Neural-network predictions for real and hypothetical materials (not first-principles results):

* K2Cd3I8 (space group C2/m): ML-HSE06 electronic permittivity 3.7
* monoclinic BaTi(PO₄)₂ (space group C2/c, no. 15): ML-r2SCAN electronic permittivity 3.3
* triclinic ZnGaAlTe₂S₂ (space group P1, no. 1): ML-HSE06 electronic permittivity 6.4
* C4H9Br2NO2 (space group P212121): ML-HSE06 electronic permittivity 2.6
* tetragonal samarium orthoaluminate (space group I4/mcm, no. 140): ML-HSE06 electronic permittivity 4.0
* orthorhombic La₂MgO₂Te₂ (space group Ibam, no. 72): ML-r2SCAN electronic permittivity by r2SCAN 6.3
* LiYbW2O8 (space group P2/c): ML-r2SCANh electronic permittivity 3.9
* Ca3AlGaP4 (space group I-42m): ML-r2SCAN and r2SCAN+rVV10 electronic permittivity 8
* tetragonal Ti₇NbH₇O₁₉ (space group P4̄2₁m, no. 113): ML-r2SCAN electronic permittivity by r2SCAN 4.4
* hexagonal TiCaO₃ (space group P6₃/mmc, no. 194): ML-r2SCAN+U and HSE06 electronic permittivity 4.5
* orthorhombic lutetium oxyfluoride (space group Cmce, no. 64): ML-HSE06 electronic permittivity 3.1
* rhombohedral LaGaSe₂ (space group R3̄m, no. 166): ML-r2SCAN electronic permittivity by r2SCAN 8
* Rb2AgGaAs2 (space group Ibam): ML-r2SCAN electronic permittivity by r2SCAN 9
* tetragonal ordered Cd₀.₈Zn₀.₂O (space group I4, no. 79): ML-r2SCAN electronic permittivity 5.9
* monoclinic TlPa(BO₃)₂ (space group C2/c, no. 15): ML-HSE06 electronic permittivity 3.4
* orthorhombic Sr₃MgIrO₆ (space group Pbcn, no. 60): ML-PBEsol+U electronic permittivity 5.7
* orthorhombic BaBiHO₂ (space group Pbcn, no. 60): ML-r2SCAN electronic permittivity by r2SCAN 4.6
* orthorhombic InLaO₃ (space group C222, no. 21): ML-r2SCAN electronic permittivity 4.4
* cubic Bi₂Ge₂Se₇ (space group Fd3̄m, no. 227): ML-r2SCAN electronic permittivity 14
* K4ICl3O16 (space group P31m): ML-HSE06 electronic permittivity 2.3
* monoclinic Na₂LiBiO₄ (space group P2/c, no. 13): ML-HSE06 electronic permittivity 3.6
* Ca2Sc2O5 (space group C2/m): ML-r2SCAN electronic permittivity 3.8
* rhombohedral Y₂Sc₃B₁₅S₃₀ (space group R3̄m, no. 166): ML-r2SCAN electronic permittivity by r2SCAN 5.1
* tetragonal Mn₂SbAs₆P₃S₁₆O (space group P4/m, no. 83): ML-PBEsol+U, on the structure from r2SCAN+rVV10 electronic permittivity 6.8
* orthorhombic SrTh(VO₃)₂ (space group Pmn2₁, no. 31): ML-HSE06 electronic permittivity 5.5
* rhombohedral ordered La₂Te₁.₅S₁.₅ (space group R3m, no. 160): ML-r2SCAN and r2SCAN+rVV10 electronic permittivity 8.0
* orthorhombic RhSbS₃ (space group Pnma, no. 62): ML-HSE06+D3 electronic permittivity 13
* monoclinic Mg₂TaO₄ (space group Cm, no. 8): ML-r2SCAN electronic permittivity 4.7
* monoclinic SbB₂CO₆ (space group P2₁/c, no. 14): ML-r2SCAN electronic permittivity by r2SCAN 3.4
* cubic SrPbF₄ (space group Fm3̄m, no. 225): ML-r2SCAN electronic permittivity by r2SCAN 2.7
* AuInHfO5 (space group P212121): ML-HSE06 electronic permittivity 4.7
* triclinic ordered Ti₂Al₀.₂₅Ga₀.₇₅SiN₅ (space group P1̄, no. 2): ML-r2SCAN electronic permittivity 8